Output of a DFT surrogate (not first-principles results)

compound & symmetry & system & theory & remark & transition level above valence band (0/-1) [eV] \\
\hline
BaMg$_5$Bi$_4$ & P$\bar{3}$m1 & Sn$_{\mathrm{Bi}}$ & ML-HSE06 & further charges may be stable & 0.00 \\
Mg2TeSe & Cm & U on Mg's site & ML-DD-RSH-CAM & further charges may be stable & 3.57 \\
Cu$_2$InAlTe$_4$ & I$\bar{4}$2m & Be$_{\mathrm{In}}$ & ML-r2SCAN+rVV10 with HSE06 band edges & further charges may be stable & 0.03 \\
AgIn$_2$AsSe$_2$ & I$\bar{4}$m2 & Vac$_{\mathrm{Se}}$ & ML-r2SCAN+rVV10 with HSE06 band edges & further charges may be stable & 0.60 \\